Crystal	Method	Remark	εs
Hf0.37Al0.28Zr0.23Si0.12O1.86 glass	ML-r2SCAN meta-GGA	a learned potential made the glass	14.9
amorphous Si55Sn35In10 oxide	ML-r2SCAN meta-GGA	a learned potential made the glass	7.7
amorphous Ge34B34Te24Zn8 oxide	ML-r2SCAN meta-GGA	a learned potential made the glass	8.5
lanthanum tantalum oxynitride glass (La0.82Ta0.18O1.486N0.129)	ML-r2SCAN meta-GGA	a learned potential made the glass	25.7
amorphous Al52As43Hf5 oxide	ML-r2SCAN meta-GGA	a learned potential made the glass	8.7
C-Si-B glass (42 at.% Si and 4 at.% B, balance C, 2.400 g/cm3)	ML-r2SCAN meta-GGA	a learned potential made the glass	11.7
amorphous Ni81Te19 oxide	ML-r2SCAN meta-GGA	a learned potential made the glass	13.6
Hf0.61Ta0.2Zr0.15Al0.04O2.08 glass	ML-r2SCAN meta-GGA	a learned potential made the glass	19.5
zirconium hafnium oxynitride glass (Zr0.65Hf0.35O1.405N0.396)	ML-r2SCAN meta-GGA	a learned potential made the glass	25.3
Ge0.6Si0.22S0.18 glass	ML-r2SCAN meta-GGA	a learned potential made the glass	18.2
amorphous Hf45Al33Mg22 oxynitride with 29% N	ML-r2SCAN meta-GGA	a learned potential made the glass	15.7
silicon magnesium boron oxynitride glass (Si0.49Mg0.31B0.2O1.451N0.093)	ML-r2SCAN meta-GGA	a learned potential made the glass	5.86